Estimates, from a fitted model

Columns: ML-estimated lattice constant [ångströms]; ML-estimated formation enthalpy [eV atom⁻¹]
FeGeTe$_3$ (space group R-3): 7.11 -0.18
EuCuIF (space group P4/nmm): 4.273 -2.09
Mg$_4$As$_3$ (space group R-3m): 6.78 -0.73
Rb$_4$SnP$_6$ (space group P-3): 10.64 -0.50
Ge$_2$Au (space group I4/mcm): 5.991 0.02
ErCo2Zn2 (space group I4/mmm): 3.945 -0.27
ErRhPb (space group F-43m): 7.39 -0.72
Sr$_2$Os$_{1.15}$S$_{0.85}$O$_6$ (space group Fm-3m): 7.16 -2.18
Y2Co2Se2O3 (space group I4/mmm): 3.941 -2.20
Hg$_3$PO$_4$Br (space group P6$_3$mc): 7.74 -1.30
Nd$_4$CaSe$_6$O (space group P6$_3$mc): 10.02 -2.40
Er$_3$Al$_2$Ni$_6$ (space group Im-3m): 8.49 -0.56
Ca$_2$IN (space group R-3m): 3.763 -1.41
Tm$_2$BiO$_2$ (space group I4/mmm): 3.787 -2.85
Nb$_{0.95}$Br$_{0.05}$H$_2$ (space group Fm-3m): 5.332 -0.26
Mg0.7CoAgSb0.3Rh (space group F-43m): 6.013 -0.14
Ru3Bi (space group Pm-3n): 5.283 0.26
ZrVRh (space group Fd-3m): 6.33 -0.51
ZnP$_3$Pd$_{10}$ (space group P-3m1): 6.71 -0.52
Mn$_5$AsB$_2$ (space group I4/mcm): 5.644 -0.37
Nb$_{0.85}$Co$_{0.92}$Mn$_{0.08}$Sb (space group F-43m): 6.87 -0.33
YCo$_{4.12}$Fe$_{0.88}$ (space group P6/mmm): 5.022 -0.18
TaMnZr (space group P6$_3$/mmc): 5.696 -0.13
Ag2RbBiBr6 (space group Fm-3m): 11.06 -0.91